Estimates for ideal, clean interfaces

Q: What does estimated r2SCAN+rVV10 give for cubic BN (110) deposited on BaWO4 (101)?
A: The work of interfacial separation is 0.63 J m⁻².

Q: What does estimated r2SCAN+rVV10 give for HfB12 (110) deposited on ScB2 (11-20)?
A: The work of interfacial separation is 4.66 J m⁻².

Q: What does estimated r2SCAN+rVV10 give for Zr (0001) deposited on TaIr3 (111)?
A: The work of interfacial separation is 5.22 J m⁻².

Q: What does estimated r2SCAN+rVV10 give for SrNb4O6 (001) deposited on RhSi (100)?
A: The work of interfacial separation is 1.42 J m⁻².